Machine-learning estimates, not calculations

ML-estimated DFT-HSE06 run on hexagonal La₂O₃ [P3̄m1, no. 164], substitutional Ba on the La site adjacent to substitutional N on the O site (remark: shallow levels aren't counted) finished: (+1/+3) CTL above the VBM = 1.85 eV
estimated DFT-HSE06 run on AlN, substitutional Sr on the Al site adjacent to substitutional Ti on the Al site (remark: shallow levels aren't counted) finished: (0/+1) CTL above the VBM = 0.77 eV
estimated DFT-HSE06 run on theta-Al₂O₃, substitutional Ga on the O site adjacent to substitutional Se on the O site (remark: shallow levels aren't counted) finished: (+3/+5) CTL above the VBM = 0.96 eV
ML-estimated DFT-HSE06 run on monoclinic HfO₂, substitutional Ni on the Hf site adjacent to substitutional W on the Hf site (remark: shallow levels aren't counted) finished: (+1/+2) CTL above the VBM = 1.06 eV
surrogate DFT-HSE06 run on Si, N on a lattice site adjacent to a Cr interstitial defect (remark: shallow levels aren't counted) finished: (0/+1) CTL above the VBM = 0.23 eV
ML-predicted DFT-HSE06 run on InGaZnO₄ [P2/m, no. 10], substitutional Sn on the In site adjacent to a vanadium interstitial defect, ordered arrangement of the alloy atoms (remark: shallow levels aren't counted) finished: (+1/+2) CTL above the VBM = 2.52 eV
ML-DFT-HSE06 run on ordered Hf₀.₅Zr₀.₅O₂ [Pc, no. 7], substitutional N on the O site adjacent to a Cu interstitial defect, ordered arrangement of the alloy atoms (remark: shallow levels aren't counted) finished: (+2/+3) CTL above the VBM = 1.48 eV